Estimates from a network trained on simulations for materials that may not exist.

At the ML model of a learned potential level, As–Sb–Te glass (49 at.% As, 12 at.% Sb and 39 at.% Te) shows a density of 5.44 g/cm³.

According to an ML model of a learned potential, Ga–Te–Se–S glass (40 at.% Ga, 44 at.% Te, 6 at.% Se and 10 at.% S) has a density of 4.84 g/cm³.

According to an ML model of a learned potential, Al–Te–Se glass (17 at.% Al, 29 at.% Te and 54 at.% Se) has a density of 4.56 g/cm³.

At the ML model of a learned potential level, Ge–Sb–Se glass (11 at.% Ge, 9 at.% Sb and 80 at.% Se) shows a density of 4.32 g/cm³.

At the ML model of a learned potential level, amorphous As34Mg32Y21Sc13 oxide shows a density of 4.08 g/cm³.

At the ML model of a learned potential level, Ge–Te glass (11 at.% Ge and 89 at.% Te) shows a density of 5.60 g/cm³.

According to an ML model of a learned potential, Si0.56Ta0.28Sc0.16Ox glass has a density of 3.85 g/cm³.

At the ML model of a learned potential level, Mg0.38Al0.37Si0.22Ti0.03Ox glass shows a density of 2.76 g/cm³.

At the ML model of a learned potential level, La-Si-Ti-O-N glass (cation ratio La:Si:Ti = 79:16:5, N/(N+O) = 0.08) shows a density of 5.61 g/cm³.

At the ML model of a learned potential level, Si0.39Ti0.36La0.14Sc0.11Ox glass shows a density of 3.73 g/cm³.

At the ML model of a learned potential level, Al-Ti-O-N glass (cation ratio Al:Ti = 66:34, N/(N+O) = 0.38) shows a density of 3.58 g/cm³.

At the ML model of a learned potential level, amorphous Ge29Te61Se10 shows a density of 5.15 g/cm³.